ML estimates for possibly hypothetical materials:

## HfZr2NiCo2Ga3 in Amm2
ML-DFT-r2SCAN results
product of resistivity and electron mean free path along the least favourable axis: 56 ×10⁻¹⁶ Ω m²